Read every value below as a machine-learned estimate of what the stated method would give, not as a calculation or measurement. Some random noise has been added.

ML-estimated r2SCAN interfacial segregation energy for the IrSi/SiGe(110) interface with the P_Si substitutional defect (remark: an idealized interface): -0.8 eV.
For reference, the ML-estimated r2SCAN interface segregation energy for an interface between Sb and Si(001) containing the C interstitial (remark: an idealized interface) is about -1.3 eV.
Entry for the Yb3Si5/SiGe(001) heterointerface hosting interstitial Ni (remark: an idealized interface): ML-estimated r2SCAN best-site segregation energy = -1.44 eV.
Modelling substitutional N located at the SiGe(001)/V3B2 boundary (remark: an idealized interface) with ML-estimated r2SCAN, one finds that the dopant segregation energy is -4.1 eV.
Result for an interstitial Ru atom placed at the Ta5Si3-on-Si(111) interface (remark: an idealized interface), ML-estimated r2SCAN level, dopant segregation energy (positive if the dopant prefers the semiconductor interior to every interface site): about -1.9 eV.
We report the ML-estimated r2SCAN dopant segregation energy (best interface site relative to the semiconductor interior, negative if the interface is preferred) for the Zr interstitial at the interface between Eu and Si(001) (remark: an idealized interface) as about -3.68 eV.
Result for amorphous HfO2 on Si3Ge(001) with the Mg-on-Si substitution at the interface (remark: an idealized interface; a learned potential made the glass), ML-estimated r2SCAN level, interface segregation energy (lowest-energy interface site minus semiconductor bulk site): -1.66 eV.
For amorphous B0.9Hf0.1O1.55 on Si(001) with interstitial Al at the interface (remark: an idealized interface; a learned potential made the glass), the ML-estimated r2SCAN dopant segregation energy (best interface site relative to the semiconductor interior, negative if the interface is preferred) is -1.0 eV.
The ML-estimated r2SCAN prediction for the interface segregation energy (lowest-energy interface site minus semiconductor bulk site) of Se occupying one Ge site at the interface of PdIn on Ge(001) (remark: an idealized interface) is -1.8 eV.
With the ML-estimated r2SCAN functional, the best-site segregation energy for the B-on-Si substitution placed at the Y5Ge3-on-Si(111) interface (remark: an idealized interface) works out to -0.6 eV.
For the amorphous Sc0.9Si0.1O1.55/Ge(001) heterointerface hosting the Co_i defect (remark: an idealized interface; a learned potential made the glass), we find the ML-estimated r2SCAN segregation energy per atom (most stable interface position minus a position inside the semiconductor) to be about -0.95 eV.
The best-site segregation energy (interface minus semiconductor interior) for the Mn interstitial at the interface between amorphous HfTiO4 and Si(001) (remark: an idealized interface; a learned potential made the glass), according to ML-estimated r2SCAN, is 0.1 eV.
Going by ML-estimated r2SCAN, the segregation energy for the amorphous SiO1.22N0.52/SiGe(001) heterointerface hosting one Au atom in an interstitial position (remark: an idealized interface; a learned potential made the glass) should be about -1.4 eV.
ML-estimated r2SCAN interface segregation energy for substitutional Al on the Si site at the interface of Be5Au on Si(110) (remark: an idealized interface): about -1.5 eV.
Note on a single H interstitial located at the Si(111)/PdGe boundary (remark: an idealized interface): interfacial segregation energy (energy at the preferred interface site, taking the semiconductor interior as zero) with ML-estimated r2SCAN is -0.5 eV.
According to ML-estimated r2SCAN, the segregation energy for the Ni2Ge/Ge(110) heterointerface hosting Au at an interstitial site (remark: an idealized interface) equals -2.1 eV.
Our ML-estimated r2SCAN estimate of the interfacial segregation energy for the amorphous Al0.7Ca0.3O1.35/SiGe3(001) heterointerface hosting the Au interstitial (remark: an idealized interface; a learned potential made the glass) is about -1.8 eV.
